Throughout this document, values are a machine-learned model's estimates of what the named functional would produce, not calculations or measurements. Some random noise has been added.

The predicted defect-defect binding energy for the first-neighbour pair formed by Cd occupying one W site and a single Si atom replacing S in monolayer WS2 (remark: all defects neutral), using estimated HSE06, is about 1.7 eV.
Evaluating the total binding energy (energy released on assembling the neutral cluster from isolated neutral defects) for the C4V cluster in germanium with estimated HSE06 gives 0.8 eV.
For one Se atom in place of a host Ge atom placed at the YIr2-on-Ge(110) interface (remark: an idealized interface), the estimated r2SCAN segregation energy (dopant energy at the best interface site minus that inside the semiconductor) is -2.6 eV.
What does estimated HSE06 give for the incremental interstitial binding energy of a vacant site bordered by four Sb in substitutional positions in Si (Fd-3m) after capturing the Zr_i defect (remark: all defects neutral)? 1.6 eV.
Estimated HSE06 | Ta on the Be sublattice adjacent to interstitial H in wurtzite BeO | pair stabilization energy (energy saved by combining two neutral defects into a neutral complex) | 1.31 eV
The relaxed work of separation (impurity left on the energetically preferred surface) for Ag(001) on V2C(110) (ζ-Fe2N structure) with C at an areal density of 11.0 nm^-2 where the two meet (remark: not checked against measurements), according to estimated r2SCAN, is about 0.7 J/m².
Note that the estimated HSE06 association energy (energy released on pairing, with all species neutral) for Ga on the Si sublattice directly beside substitutional Bi on the Si site in SiGe, ordered as zinc blende (the real alloy is random) is 1.3 eV.
Property: interfacial work of separation; system: In(101) on YAlO3(100) (orthorhombic perovskite structure) with O at a coverage of 1.18 ML trapped beneath the film (remark: not checked against measurements); estimated r2SCAN value: 1.67 J/m².
